# Predictions of a model fitted to DFT for possibly hypothetical materials

Formula & Method & Remark & Effective gate work function φ$_m$,eff [eV] \\
\hline
Al$_2$O$_3$ covered by Pt$_3$Ni & ML-r²SCAN & a learned potential made the glass; this method failed a lab check & 5.20 \\